Surrogate-model predictions

| crystal | theory | remark | result |
|---|---|---|---|
| I4/mmm MoSi2(101) on R-3 CaSnF6(11-20) | surrogate r2SCAN+rVV10 | this method failed a lab check: work of separation | ideal work of separation (W_sep) 0.9 J/m2 |
| Cmcm Hf3AlN(001) on Fm-3m TbAs(100) | surrogate r2SCAN+rVV10 | - | ideal work of separation (W_sep) 2.04 J/m2 |
| orthorhombic Nb2C(100) grown on cubic Mo3Si(110) | surrogate r2SCAN+rVV10 | - | ideal work of separation (W_sep) 5.13 J/m2 |
| Al(111) bonded to TiB(101) | surrogate r2SCAN+rVV10 | this method has passed no lab check, and failed one on pairs that react | separation work 3.02 J/m2 |
| tetragonal Y2BiO2(001) grown on B2 TbMg(110) | surrogate r2SCAN+rVV10 | - | ideal work of separation (W_sep) 1.99 J/m2 |
| orthorhombic Ta5B6(111) grown on hexagonal BeO(10-10) | surrogate r2SCAN+rVV10 | this method failed a lab check: work of separation | ideal work of separation (W_sep) 1.51 J/m2 |
| hexagonal Ta5N6(0001) grown on trigonal Pr2O3(0001) | surrogate r2SCAN+rVV10 | this method failed a lab check: work of separation | ideal work of separation (W_sep) 1.83 J/m2 |
| Pmn21 Cu2ZnSiS4(010) on I-42m Cu2CdGeTe4(103) | surrogate r2SCAN+rVV10 | - | ideal work of separation (W_sep) 0.35 J/m2 |